Estimates for ideal, clean interfaces

ML-estimated r2SCAN+rVV10 gives P63mc Ru7B3(0001) on Im-3m Fe(110) a work of separation of 4.99 J/m². ML-estimated r2SCAN+rVV10 gives BaMg₂Bi₂ (0001) with an AlO₂H (100) overlayer a work of separation of 0.77 J/m². ML-estimated r2SCAN+rVV10 predicts that the polar orthorhombic hafnia-type ZrO₂ (100)/Sc (0001) interface (remark: this method failed a lab check: a work of adhesion's change between two substrates) has a work of separation of 2.65 J/m². ML-estimated r2SCAN+rVV10 gives Pm-3m ScPd3(110) on P21/m MoTe2(001) a work of separation of 1.54 J/m². ML-estimated r2SCAN+rVV10 gives Fm-3m Cs2GeF6(111) on P-31m PbSb2O6(11-20) a work of separation of 0.23 J/m². ML-estimated r2SCAN+rVV10 predicts that Sr₃SiO (100) with a Na (110) overlayer (remark: this method failed a lab check: work of separation) has a work of separation of 0.44 J/m². ML-estimated r2SCAN+rVV10 predicts that CaO (100) with an AgAlSe₂ (110) overlayer has a work of separation of 0.69 J/m². ML-estimated r2SCAN+rVV10 predicts that Ag₂BaGeS₄ (001) with an YPtSb (100) overlayer has a work of separation of 1.23 J/m². ML-estimated r2SCAN+rVV10 predicts that ErNiSb (110) with a Ga₂Se₃ (010) overlayer has a work of separation of 1.36 J/m². ML-estimated r2SCAN+rVV10 gives RbTmO₂ (0001) with a Co₂FeAl (111) overlayer (remark: this method failed a lab check: work of separation) a work of separation of 0.42 J/m². ML-estimated r2SCAN+rVV10 gives the Sc-terminated ScB₂ (112̄1)/Co (0001) interface (remark: this method has passed no lab check, and failed one on pairs that react) a work of separation of 2.76 J/m². ML-estimated r2SCAN+rVV10 gives monoclinic Al₂O₃ (100) with a Sr₂In₂O₅ (100) overlayer a work of separation of 1.11 J/m². ML-estimated r2SCAN+rVV10 predicts that SiSe₂ (100) with a ScGe (001) overlayer (remark: this method failed a lab check: work of separation) has a work of separation of 0.39 J/m². ML-estimated r2SCAN+rVV10 gives InSe (0001) [P6₃/mmc] with a PtS (100) overlayer a work of separation of 0.67 J/m². ML-estimated r2SCAN+rVV10 gives P63/mmc La(0001) on R-3m B6P(10-11) (remark: this method failed a lab check: work of separation) a work of separation of 3.59 J/m². ML-estimated r2SCAN+rVV10 gives Fm-3m Co2FeAl(111) on Im-3m Li(110) a work of separation of 2.46 J/m². ML-estimated r2SCAN+rVV10 gives R-3m MoB2(10-14) on Fd-3m ZrMo2(100) a work of separation of 3.99 J/m². ML-estimated r2SCAN+rVV10 gives Ba₃P₁₄ (010) with a Fe₂B (101) overlayer (remark: this method failed a lab check: work of separation) a work of separation of 2.12 J/m². ML-estimated r2SCAN+rVV10 predicts that F-43m ScNiSb(110) on R-3m B6P(10-11) has a work of separation of 2.73 J/m². ML-estimated r2SCAN+rVV10 gives Nb₅N₆ (0001) with a Ru (0001) overlayer a work of separation of 2.63 J/m². ML-estimated r2SCAN+rVV10 predicts that CuAlS₂ (110) with a TlInS₂ (101̄2) overlayer has a work of separation of 0.65 J/m². ML-estimated r2SCAN+rVV10 predicts that Fd-3m NdPt2(100) on I41md NbP(001) has a work of separation of 3.67 J/m². ML-estimated r2SCAN+rVV10 gives RhF₃ (011̄2) with a La₁₀Si₈O₃ (101̄0) overlayer (remark: this method failed a lab check: work of separation) a work of separation of 3.27 J/m². ML-estimated r2SCAN+rVV10 predicts that BiCuS₂ (001) with a Gd₂BiO₂ (103) overlayer (remark: this method failed a lab check: work of separation) has a work of separation of 1.01 J/m².